Values estimated by a neural network

Sr2CoCuHgSe2O2 [P3, No. 143] was studied in ML-r2SCAN+rVV10, where its mean electron effective mass equals 1.06 electron masses.
the (221) Li2PtAl surface [F-43m, No. 216] was studied in ML-r²SCAN, where its surface energy equals 1.09 J/m².
K3Na2LiSn3S6 [C2/m, No. 12] was studied in ML-r2SCAN+rVV10, where its mean electron effective mass equals 0.51 electron masses.
V2Te [P-3m1] was studied in ML-r²SCAN, where its predicted band gap equals 0.00 eV.
the cubic MgAl2O4(111)/orthorhombic Bi2SiO5(100) interface was studied in ML-r2SCAN+rVV10 with HSE06 band edges, where its valence offset (film less substrate) equals -0.13 eV.
Within ML-r2SCAN with HSE06 band edges, aluminum substituting for germanium in PdGeSe3 [C2/m, No. 12] (remark: further charges may be stable) is found to have a transition level above valence band (0/-1) of 0.20 eV.
LaAl3Ge [I4mm, No. 107] was studied in ML-r²SCAN, where its formation energy equals -0.44 eV per atom.
Within ML-r²SCAN, an isolated Ba solute atom in Ir [Fm-3m, No. 225] is found to have a heat of solution from its element of 5.51 eV.